Estimated by a model fitted to DFT

[ML-estimated r²SCAN+rVV10] tetragonal CoSn2 (110) covered by orthorhombic PtSi (100): work of separation W_sep = 2.49 J/m2
[ML-estimated r²SCAN+rVV10] CuAu (101) coating on PdCoO2 (01−12) (remark: this method has passed no lab check, and failed one on pairs that react): work of separation W_sep = 1.8 J/m2
[ML-estimated r²SCAN+rVV10] hexagonal Ru7B3 (0001) covered by trigonal Ni2In3 (0001): work of separation W_sep = 3.36 J/m2
[ML-estimated r²SCAN+rVV10] tetragonal NbP (001) covered by CsCl-type HoHg (100): work of separation W_sep = 3.46 J/m2
[ML-estimated r²SCAN+rVV10] hexagonal K3Bi (10-10) covered by hexagonal Ta2GaC (0001) (remark: this method failed a lab check: work of separation): work of separation W_sep = 1.16 J/m2
[ML-estimated r²SCAN+rVV10] P42/mnm CrO2(100) on Pnnm Zr2Se(100): work of separation W_sep = 2.51 J/m2
[ML-estimated r²SCAN+rVV10] W (110) coating on Si-terminated V3Si (111) (remark: this method has passed no lab check, and failed one on pairs that react): work of separation W_sep = 4.68 J/m2
[ML-estimated r²SCAN+rVV10] trigonal MgBe2N2 (0001) covered by trigonal SrZn2P2 (0001): work of separation W_sep = 0.61 J/m2